Machine-learning estimates, not calculations

formula; theory; interfacial work of separation [J/m2]
Fm-3m Ca(100) on Fd-3m HfW2(111); ML-r2SCAN+rVV10; 2.38